ML-DFT (r2SCAN) predicts that CaPdSn (space group P-62m) (remark: without LO-TO splitting) has a highest optical phonon frequency at Γ of 197 cm^-1.

ML-r²SCAN0 predicts that KYF4 (space group I41/a) (remark: without LO-TO splitting) has a highest optical phonon frequency at Γ of 449 cm^-1.

ML-DFT (r2SCAN) gives V14P5 (space group Pnma) (remark: without LO-TO splitting) a highest optical phonon frequency at Γ of 476 cm^-1.

ML-r²SCAN+D4 gives K7I8 (space group C2/m) (remark: without LO-TO splitting) a highest optical phonon frequency at Γ of 140 cm^-1.